* amorphous Ge78Ta13W5Ni4 oxide: ML-r2SCAN+rVV10 (remark: a learned potential made the glass) ΔE_f -1.94 eV per atom
* SrHfO₃/BaGe₀.₇₅Hf₀.₂₅O₃ heterojunction (substrate: BaTiO₃(001)): an ML model of a dielectric-dependent hybrid+SOC (remark: this method failed a lab check) band offset CBM(BaHf₀.₂₅Ge₀.₇₅O₃) − CBM(SrHfO₃) -2.45 eV
* orthorhombic Y₆Mg₅Bi (space group Immm, orthorhombic), (1 0 5) facet: ML-r2SCAN energy of adsorption of OH (r²SCAN meta-GGA) -2.78 eV
* monoclinic VO(SO₃)F (space group P2₁, monoclinic): ML-r2SCAN+rVV10 bulk modulus B 53 GPa
* hexagonal WRhP₂ (space group P6₃/mmc, hexagonal), (101̄2) facet: ML-r2SCAN energy of adsorption of NH₃ (r²SCAN meta-GGA) -1.28 eV
* triclinic Ca₃BiRhO₆ (space group P1, triclinic): ML-r2SCAN effective mass of a hole (m*_h) 3.3 m_0
* film of cubic LuMg (111) on tetragonal ZrO₂ (100): ML-r2SCAN+rVV10 with HSE06 band edges (remark: this method failed a lab check) n-SBH 0.84 eV
* orthorhombic CaRhSc (space group Pnma, orthorhombic): ML-r2SCAN (remark: without LO-TO splitting) top zone-centre optical mode 251 cm^-1
* film of cubic ScAl₃ (100) on rhombohedral BaGeF₆ (112̄0), coincidence cell 3: ML-r2SCAN+rVV10 with HSE06 band edges (remark: this method failed a lab check) n-SBH 1.08 eV
* tetragonal Sc₂Co₂GaBi (space group I4̄2d, tetragonal): ML-r2SCAN estimated band-gap energy 0.61 eV
* PbTiO₃/Pb₀.₅Ba₀.₅SnO₃ heterojunction (substrate: BaTiO₃(001)): an ML model of a dielectric-dependent hybrid+SOC (remark: this method failed a lab check) band offset VBM(PbTiO₃) − VBM(Ba₀.₅Pb₀.₅SnO₃) 1.05 eV
* tetragonal Ac₂RuO₅ (space group I4/m, tetragonal), (1 1 0) facet, from the bulk band edges: ML-r2SCAN ionization energy 3.73 eV
* PtSn₂/GaN (0001) interface: ML-r2SCAN areal energy density of the interface 1.51 J/m²
* rhombohedral CaAgTiNbO₆ (space group R3, rhombohedral): ML-HSE06 high-frequency relative permittivity 5.07
* cubic InC₄PH₁₂Br₄ (space group F4̄3m, cubic): ML-r2SCAN+rVV10 modulus of rigidity (G) 5.0 GPa
* F-43m HfPdSn(100) on F-43m AlSb(110): ML-r2SCAN+rVV10 with HSE06 band edges band offset VBM(HfPdSn) − VBM(AlSb) 0.39 eV